Surrogate-model predictions

4H-SiC [P63mc], Si on C's site next to a vacancy of C; estimated HSE06 (remark: shallow levels aren't counted); ε(+1/0) referenced to the valence band edge 1.52 eV
anatase TiO2, Nb_Ti-Se_O complex; ML-HSE06 (remark: shallow levels aren't counted); +5/+3 thermodynamic level (from VBM) 1.49 eV
beta-Si3N4, P replacing a N atom paired with an O_i interstitial; surrogate HSE06 (remark: shallow levels aren't counted); transition level above valence band (+2/+1) 1.02 eV
theta-Al2O3 [C2/m], S on O's site next to Ti on Al's site; ML-HSE06 (remark: shallow levels aren't counted); location of ε(+1/0) above the valence band edge 3.62 eV
monoclinic Ga2O3, Lu_Ga substitution beside a carbon atom occupying an oxygen site; surrogate HSE06 (remark: shallow levels aren't counted); transition level above valence band (-1/-2) 3.9 eV
alpha-quartz SiO2 [P3221], extra, interstitial O atom beside a K atom occupying a Si site; ML-estimated HSE06 (remark: shallow levels aren't counted); thermodynamic -3/-5 level above the valence band 5.96 eV
cubic BN, nearest-neighbour pair of a single B atom replacing N and the Cr interstitial; ML-estimated HSE06 (remark: shallow levels aren't counted); ε(+2/+1) referenced to the valence band edge 1.06 eV
zincite (ZnO), complex of an Al_Zn substitution and an extra, interstitial nickel atom; ML-predicted HSE06 (remark: shallow levels aren't counted); E(+3/+2) − E_VBM 0.35 eV
SiGe, ordered as zinc blende (the real alloy is random), S_Ge substitutional defect next to Sn on the Si sublattice; surrogate HSE06 (remark: shallow levels aren't counted); position of the +1/0 level above the VBM 0.61 eV
In0.5Ga0.5As, with In and Ga in alternate (001) planes (the real alloy is mostly random), Be_Ga-Mg_Ga pair; ML-predicted HSE06 (remark: shallow levels aren't counted); 0/-2 charge-state transition energy above the VBM 0.13 eV
HfO2 [Pca21], B in place of one Hf atom paired with F substituting for O; estimated HSE06 (remark: shallow levels aren't counted); +1/0 level relative to the VBM 0.91 eV
wurtzite GaN, first-neighbour pair formed by substitutional Ba on the Ga site and a single F atom replacing N; ML-predicted HSE06 (remark: shallow levels aren't counted); transition level above valence band (+1/-1) 3.01 eV
quartz-type GeO2, antimony on the germanium site beside hafnium in place of one germanium atom; ML-estimated HSE06 (remark: shallow levels aren't counted); ε(+1/0) referenced to the valence band edge 4.55 eV
hafnon (HfSiO4), La_Hf-P_O pair; ML-estimated HSE06 (remark: shallow levels aren't counted); thermodynamic +6/+4 level above the valence band 0.83 eV
bixbyite Y2O3, nearest-neighbour configuration of the Fe-on-Y substitution and one Zn atom in place of a host Y atom; estimated HSE06 (remark: shallow levels aren't counted); location of ε(-2/-3) above the valence band edge 5.47 eV
crystalline InGaZnO4, with Ga and Zn ordered in rows, Al on Ga's site next to Na on In's site; surrogate HSE06 (remark: shallow levels aren't counted); E(+1/0) − E_VBM 0.16 eV
CaF2 [Fm-3m], Ga on Ca's site next to interstitial H; estimated HSE06 (remark: shallow levels aren't counted); location of ε(+2/0) above the valence band edge 4.89 eV
zinc-blende GaAs [F-43m], In on Ga's site next to Na on Ga's site; ML-HSE06 (remark: shallow levels aren't counted); thermodynamic -1/-2 level above the valence band 0.35 eV
wurtzite AlN, nearest-neighbor pair of a vacancy on the N site and a N vacancy; estimated HSE06 (remark: shallow levels aren't counted); E(+2/+1) − E_VBM 3.36 eV
cubic ZnS, Al-on-Zn substitution in the first coordination shell of In occupying one Zn site; ML-estimated HSE06 (remark: shallow levels aren't counted); location of ε(+1/0) above the valence band edge 3.29 eV
2H-MoS2 [P63/mmc], Ta on Mo's site next to Te on S's site; ML-HSE06 (remark: shallow levels aren't counted); 0/-1 charge-state transition energy above the VBM 0.24 eV
diamond (C), defect pair of oxygen on a lattice site and vanadium on a lattice site; ML-estimated hybrid DFT (HSE06) (remark: shallow levels aren't counted); (1-/0) charge transition level above the VBM 3.4 eV
monoclinic ZrO2, single Mn atom replacing Zr directly beside C substituting for Zr; ML-estimated HSE06 (remark: shallow levels aren't counted); ε(+1/0) referenced to the valence band edge 1.31 eV
tetragonal SrTiO3, P on the O site paired with a missing Sr atom; ML-HSE06 (remark: shallow levels aren't counted); transition level for -1/-3 relative to the VBM 2.4 eV